GaCrO₃ (gallium chromium oxide) [P4/n]
functional: ML-r²SCAN+U
hole DOS mass mdh: 10.2 m_e